ML-r2SCAN+D3 gives amorphous As30Se15Ga11Te44 (remark: a learned potential made the glass) an energy of formation (E_form) of -0.04 eV atom⁻¹.
ML-r2SCAN+U+rVV10 gives Rb₂TiBr₅ [Pmmm] a predicted electronic band gap of 1.70 eV.